ML estimates for materials that may not exist

ML-DFT (r2SCAN) run on Ba3Na3Ga2Pt16 in P-43m finished: formation energy = -0.55 eV per atom
ML-r2SCAN+rVV10 run on rhombohedral alumina(01-12) covered by cobalt disilicide (110) (remark: this method failed a lab check) finished: work of separation = 1.21 J/m²
ML-DFT (r2SCAN) run on cubic MgMoIn3 in Pm-3m finished: shear modulus = 46.4 GPa
ML-DFT (r2SCAN) run on Sc6Mn3Ni6FeGa2 in C2/m, (11-2) surface finished: surface energy = 1.82 J/m²
an ML model of the study of adsorption in HSE06+D4 (starting from r2SCAN's structures) run on tetragonal Hf4NbBr5 in I4/m, (310) surface plane finished: adsorption energy of H2O by HSE06+D4 = -0.66 eV
ML-DFT (r2SCAN) run on monoclinic AcInO3 in P21/m finished: mean electron effective mass = 0.39 electron masses
ML-r2SCAN+rVV10 run on KNdTe2(0001) covered by Co2AlSi2(0001) (remark: this method failed a lab check) finished: work of separation = 0.34 J/m²
ML-r2SCAN, from the Fermi surface run on tetragonal CrAg2Ge24Pt17 in P4/mbm finished: mean plasma frequency = 3.11 eV
ML-DFT (r2SCAN) run on monoclinic MgBaS2 in Cm finished: electronic permittivity = 4.38
ML-r2SCAN+rVV10 run on Y2MoO6(010) covered by bismuth oxychloride (001) (remark: this method failed a lab check) finished: work of separation = 0.59 J/m²
ML-DFT (r2SCAN) run on monoclinic ZnH2Se2O8 in P21/c, (111) surface plane finished: surface energy = 0.25 J/m²
ML-hybrid DFT (HSE06) run on tetragonal CoGaRhO4 in P4122 finished: predicted band gap = 3.05 eV
ML-r2SCAN+rVV10 run on AuSn2As3 in Cc finished: bulk modulus = 61 GPa
ML-DFT (r2SCAN) run on orthorhombic KSb2I7 in Fmm2 finished: electronic permittivity = 6.38
ML-HSE06 + SOC run on AlxGa1−xAs (x = 0.625)/aluminum antimonide heterojunction, pseudomorphic on Al0.5Ga0.5P(001) (remark: this method failed a lab check) finished: hole barrier from the first layer into the second = -1.08 eV
ML-DFT (r2SCAN) run on C7H13IO5 in C2, C and H on each other's sites, charge: 0 finished: energy to exchange two nearby atoms = 1.06 eV
ML-r2SCAN+rVV10 run on amorphous Zn45Ca37Y18 oxide (remark: a learned potential made the glass) finished: density = 4.43 g/cm³
ML-DFT (r2SCAN) run on tetragonal HfIrPdZn in I-4m2 finished: shear modulus = 76 GPa
ML-r2SCAN+U run on orthorhombic La3PuCuTeMoO13 in Pcc2 finished: formation energy = -2.71 eV per atom
ML-r2SCAN with HSE06 band edges run on tetragonal Bi2Ge2O7 in I-42d, interstitial O (O_i) (remark: further charges may be stable) finished: transition level above valence band (0/-1) = 1.13 eV
ML-r2SCAN+rVV10 with HSE06 band edges run on zirconium disulfide monolayer/Ti3C2Cl2 (remark: this method failed a lab check) finished: electron barrier = 0.25 eV
ML-r2SCAN+rVV10 run on a-Ta–Sb–Se (42 at.% Ta, 31 at.% Sb and 27 at.% Se) (remark: a learned potential made the glass) finished: density = 9.56 g/cm³
ML-r2SCAN+rVV10 run on F-43m BeSe(110) on I4/mcm Cr5B3(001) (remark: this method failed a lab check) finished: work of separation = 2.41 J/m²
ML-DFT (r2SCAN) run on tetragonal Na3Cu4S8 in P4mm, (210) surface plane finished: work function = 4.77 eV